Estimated by a model fitted to DFT

Calculations on Pᵢ diffusion in 3C-SiC (F-43m) (+1 charge state) with ML-HSE06 yield a migration barrier of 2.01 eV.